compound  symmetry  case  theory  remark  result
Zn2TeS  P-4m2  -  ML-r²SCAN+rVV10  -  average LTC at room temperature excluding isotope scattering, from r2SCAN Boltzmann transport calculations 13.3 W/(m K)
Hf16O31Te  P1  -  ML-r2SCAN meta-GGA  -  predicted Eg 2.68 eV
La5Al2Si3O13  Fmmm  Si–La antisite pair, charge: 0  ML-r2SCAN meta-GGA  -  close anti-site pair energy 5.92 eV
Cs2O(10-14) (R-3m) with a GaP(110) (F-43m) overlayer, lattice match 2  -  -  ML-r²SCAN+rVV10 with HSE06 band edges  -  valence band offset (GaP relative to Cs2O) -0.55 eV
Sc2Te3  R-3  (2-1-16) surface  ML-r²SCAN+rVV10  -  IP 5.23 eV
LaPtPdAl2  P4/nmm  -  ML-r2SCAN meta-GGA  -  ħω_p 4.19 eV
a-Ta–Bi–Te (20 at.% Ta, 12 at.% Bi and 68 at.% Te)  -  -  ML-HSE06 hybrid DFT  a learned potential made the glass  predicted electronic gap not counting tail states 1.45 eV
interface between NiAl(110) and MgGa2O4(001) (spinel structure)  -  -  ML-r²SCAN+rVV10 with HSE06 band edges  -  electron barrier height 1.26 eV
Sr2SnO(VO4)2  C2/c  -  ML-r2SCAN meta-GGA  -  ΔEf -2.74 eV/atom
BaY2Ga2O7  P4_2/mnm  -  ML-r2SCAN meta-GGA  without LO-TO splitting  top zone-centre optical mode 746 1/cm
CsKGa2O4  Pbca  -  ML-r²SCAN+rVV10  -  predicted Eg 3.87 eV
KV(SO4)2  R-3  at T = 300 K  ML-r²SCAN+U  -  phonon thermal conductivity of the isotopically pure crystal 2.01 W/(m K)
CaMg2N2(0001) (P-3m1) with a ZrSe3(001) (P2_1/m) overlayer, lattice match 2  -  -  ML-r²SCAN+rVV10 with HSE06 band edges  -  valence band offset (ZrSe3 relative to CaMg2N2) -0.32 eV
SrCa(CO3)2  Pmc2_1  point defect Li(Sr), under the most favorable growth conditions for the defect  ML-r²SCAN with HSE06 band edges  further charges may be stable  defect formation enthalpy with the Fermi energy at midgap -0.15 eV
Sr2Sc7Hf2In3Ge3O2  P4mm  -  ML-GGA-PBEsol  -  bulk modulus B 72 GPa
bilayer of MnAs2Te4  -  -  ML-r²SCAN+rVV10  this method failed a lab check  interlayer separation energy 0.332 J/m^2
Na2Zn4W4SiO16F6  P-1  -  ML-r²SCANh  -  electronic dielectric constant 3.36
amorphous Ta65Ge29La6 oxide  -  -  ML-r²SCAN+rVV10  a learned potential made the glass  formation energy per atom -2.73 eV/atom
junction between LaScO3 and La0.5Y0.5Sc0.5Lu0.5O3, (001) orientation, at the in-plane lattice constant of SrGeO3  -  -  an ML model of a dielectric-dependent hybrid with spin–orbit coupling  this method failed a lab check  valence band offset (LaScO3 relative to La0.5Y0.5Sc0.5Lu0.5O3) -0.28 eV
La2NIn  R-3m  -  ML-GGA-PBEsol  -  modulus of rigidity 27.1 GPa
CaFeSn(PO4)3  R3c  at T = 300 K  ML-r²SCAN+U  -  phonon thermal conductivity of the isotopically pure crystal 1.69 W/(m K)
P4/mmm TiAlN2(001) [rock salt (100)] on Pm-3m CsPbF3(100)  -  -  ML-r²SCAN+rVV10  this method failed a lab check  work of interfacial separation 1.41 J/m^2
Ba3Ca3Sn4O16  C2/c  -  ML-HSE06 hybrid DFT  -  electronic dielectric constant 3.44
TaMnSi2  Cmmm  (010) surface  ML-r2SCAN meta-GGA  -  vacuum work function 4.62 eV
amorphous niobium silicon tantalum oxide (Si/(Nb+Si+Ta) = 0.13, Ta/(Nb+Si+Ta) = 0.08)  -  -  ML-r²SCAN+rVV10  a learned potential made the glass  density 4.11 g cm⁻³
Be3In2P4  Pnnm  point defect Mg(In), under the most favorable growth conditions for the defect  ML-r²SCAN+rVV10 with HSE06 band edges  further charges may be stable  defect formation enthalpy with the Fermi energy at midgap 0.18 eV
La2Ir3CuAs4  Pm  -  ML-r2SCAN meta-GGA  -  ΔEf -0.84 eV/atom
PbAl(OH)2F3  P-1  (-212) surface  ML-r²SCAN+rVV10  -  IP 7.03 eV
interface between Pt3Sn(111) and YAlO3(001) (orthorhombic perovskite structure)  -  -  ML-r²SCAN+rVV10  this method failed a lab check  work of separation (WoS) 1.32 J/m^2
a-Si–Sb–Te–Se (13 at.% Si, 39 at.% Sb, 31 at.% Te and 17 at.% Se)  -  -  ML-r²SCAN with HSE06's shift  a learned potential made the glass; this method failed a lab check  predicted band gap energy by the Tauc method 0.76 eV
junction between InxGa1−xAs (x = 0.75) and AlAs1−xSbx (x = 0.375), (110) orientation, at the in-plane lattice constant of In0.5625Ga0.4375As  -  -  ML-HSE06 with spin–orbit coupling  this method failed a lab check  valence band offset (In0.75Ga0.25As relative to AlAs0.625Sb0.375) 0.16 eV
Cs2ScF5  P4/mmm  -  ML-r2SCAN meta-GGA  -  hole effective mass 7.3 m_0